ML-r²SCAN predicts that Zr3Tc8Sn6W2Au3 [No. 38] has an absorptive part of the interband relative permittivity at 1 eV of 27.3.